Task: estimate the ML-r2SCAN result for Ce14Hg6Sn7Te30 [P63/mmc].
Answer: crystal density 6.4 g/cm³

Q: What does ML-r2SCAN give for K3Li3Na2O18Re4 [P-1]?
A: The universal anisotropy is 0.5.

Q: What does ML-r2SCAN give for Ca2Co3Pt [P63/mmc]?
A: The dip reflectance is 50 %.

Q: What does ML-r2SCAN give for Nb6NiSb2 [P-62m]?
A: The saturation magnetization is 0.04 T.

Task: estimate the ML-r²SCAN+rVV10 with HSE06 band edges result for a F-43m ZnSe(110)/F-43m TiPtSn(110) junction.
Answer: E_c(ZnSe) - E_c(TiPtSn) -0.2 eV

Q: What does ML-r2SCAN give for a neutral Ti vacancy in Ti4GeN2 [Cmcm] (Ti-rich)?
A: The formation energy before geometry optimization is 3.0 eV.

Q: What does ML-r²SCAN shifted to the HSE06 gap with spin–orbit coupling give for Bi2Br2STe [P3m1]?
A: The η_max of an ideal 0.5 μm thick solar cell (direct transitions only) is 24 %.

Q: What does ML-r²SCAN+rVV10 give for ζ-Fe2N-structured Mo2C(111) with a Pd(001) overlayer?
A: The metal–substrate distance is 1.4 Å.

Q: What does ML-r²SCAN with spin–orbit coupling give for Cs2LiScSb2 [Ibam]?
A: The coefficient α of the SOC-induced valence-band spin splitting is 0.000 eV Å.

Q: What does ML-r2SCAN give for Bi2CdO6 [P-31m]?
A: The vibrational Helmholtz energy A_vib at 1000 K is -264 meV atom⁻¹.

Task: estimate the ML-r²SCAN+rVV10 with HSE06 band edges result for a Pnma Sr2Si(100)/P-31m BaSb2O6(10-11) junction.
Answer: E_c(Sr2Si) - E_c(BaSb2O6) 0.2 eV

Task: estimate the ML-r2SCAN result for AgF3Li [Pnma].
Answer: vibrational Helmholtz energy A_vib at 600 K -104 meV atom⁻¹

Q: What does ML-PBEsol give for VRhIn2 [Fm-3m]?
A: The magnetic moment per atom is 0.70 Bohr magnetons per atom.

Task: estimate the ML-r2SCAN result for Au3In2O [P-3m1].
Answer: RMS Fermi velocity 9 ×10⁵ m/s

Task: estimate the ML-r2SCAN result for Fe2RhRu3 [P4/mmm].
Answer: mean atomic volume 13 Å3/atom

Q: What does ML-r2SCAN give for MgMnCo [Imma]?
A: The DOS spin polarization at E_F is -22 %.